tetragonal Pt4Mn (P4/mbm) by ML-PBEsol => magnetic moment 0.000 μB/atom